Surrogate-model predictions

| compound | functional | remark | work of interfacial separation [J/m2] |
|---|---|---|---|
| cubic ZrO2(110) on top of ZnSiN2(010) | surrogate r2SCAN+rVV10 | - | 1.7 |
| ErMg(110) on top of AgGaTe2(110) | surrogate r2SCAN+rVV10 | this method failed a lab check: work of separation | 1.9 |
| Fddd TiSi2(010) on Fm-3m Pd(111) | surrogate r2SCAN+rVV10 | - | 4.5 |
| Fm-3m Cu(100) on Fm-3m MnS(100) | surrogate r2SCAN+rVV10 | this method failed a lab check: work of separation | 1.4 |